Estimates for ideal, clean interfaces

| Formula | Method | Remark | Work of separation [J/m²] |
|---|---|---|---|
| Re (0001) deposited on rutile-structured SiO₂ (110) | surrogate r2SCAN+rVV10 | this method failed a lab check: a work of adhesion's change between two substrates | 1.22 |
| La (001) deposited on Sc₂Si₂O₇ (110) | surrogate r2SCAN+rVV10 | this method failed a lab check: a work of adhesion's change between two substrates | 1 |
| loellingite FeAs₂ (001) deposited on trigonal MgI₂ (011̄1) | surrogate r2SCAN+rVV10 | - | 0.6 |
| body-centered cubic Mo (110) deposited on L12 PaIr₃ (100) | surrogate r2SCAN+rVV10 | - | 5.4 |
| cubic YbHg (110) deposited on 3C-Ag (111) | surrogate r2SCAN+rVV10 | - | 2.05 |
| hexagonal NiAs (101̄0) deposited on hexagonal SrPd₅ (112̄1) | surrogate r2SCAN+rVV10 | - | 2.62 |
| Mn5Si3-type Ti₅Si₃ (0001) deposited on hexagonal C (0001) | surrogate r2SCAN+rVV10 | - | 1.47 |
| tetragonal TaAs (001) deposited on cubic ZrRh₃ (110) | surrogate r2SCAN+rVV10 | - | 4.92 |